1. Si$_{15}$CH$_{64}$ [P1]: ML-hybrid DFT (HSE06) estimated band gap 6.6 eV
2. Immm RbO(001) on Pnma MoO3(100): ML-r²SCAN+rVV10 with HSE06 band edges valence offset (film less substrate) 2.2 eV
3. BaEu2Ge4Pt [Cmce]: ML-DFT (r2SCAN) estimated band gap 0.0 eV
4. PdPt [Pmma]: ML-DFT (PBEsol) phonon-limited resistivity at 300 K 12 μΩ cm
5. AgCuAl$_2$Se$_4$ [I$\bar{4}$2m], substitutional cobalt impurity at the aluminum site: an ML model of the study of a defect (r²SCAN+rVV10, against HSE06's band edges) (remark: further charges may be stable) defect's formation energy in mid-gap, under the growth that favours it 0.0 eV
6. CaPm$_{31}$As$_{31}$S [P1]: ML-HSEsol (remark: 4f levels left out) estimated band gap 0.1 eV
7. YPd$_5$Ga$_7$ [Imm2]: ML-PBEsol+SOC phonon-limited resistivity at 300 K 43 μΩ cm
8. Cu(001) coating on SrMoO$_4$(001): ML-r²SCAN+rVV10 with HSE06 band edges electron barrier 0.8 eV
9. RbMg$_2$F$_5$ [C2]: ML-DFT (r2SCAN) electron effective mass 0.5 electron masses
10. ZnSiO3 [R-3], interstitial Zn: ML-hybrid DFT (HSE06) (remark: further charges may be stable) transition level above valence band (+1/0) 5.4 eV
11. tetragonal MoSi$_2$(001) contact on trigonal Ge$_2$Sb$_2$Te$_5$(0001): ML-r²SCAN+rVV10 with HSE06 band edges (remark: this method failed a lab check) electron barrier 0.0 eV
12. single-layer α-In$_2$Se$_3$ (tetrahedral In down)/NbN(100): ML-r²SCAN+rVV10 with HSE06 band edges (remark: this method failed a lab check) electron barrier 0.0 eV
13. Ba$_2$SrMgGe$_2$C$_{18}$ [I$\bar{4}$], (121) surface: ML-RPBE adsorption energy of CH3 by RPBE 0.4 eV
14. CsBF$_4$ [Pnma], (001) surface: ML-DFT (r2SCAN) ionization energy 9.0 eV
15. SrBaZn2O4 [P21/m], (101) surface: an ML model of the study of adsorption in HSE06 (starting from r²SCAN's structures) adsorption energy of H by HSE06 0.3 eV
16. P42/mnm CrO2(110) on P-3m1 ZrTe2(0001): ML-r²SCAN+rVV10 (remark: this method failed a lab check) work of separation 0.4 J/m²